Rough figures, taken from calculations and perturbed at random

At the approximate HSE06 level, a C–Li defect pair (C_{O}–Li_{i}) in m-hafnium oxide (remark: C_O–Li_i(+5) may not be converged) shows a (5+/+) CTL below the CBM of 3.42 eV.

At the approximate HSE06 level, an Al–B defect pair (Al_{Ga}–B_{Ga}) in α-gallium nitride shows an Eb (positive if bound) for neutral pair from neutral constituents of -0.26 eV.

According to approximate HSE06, Al on Si's site next to B on Si's site in alpha-quartz SiO2 in P3221 has an Eb (positive if bound) for (Al_{Si}-B_{Si})^{2-} formed from Al_{Si}^{-} + B_{Si}^{-} of -1.33 eV.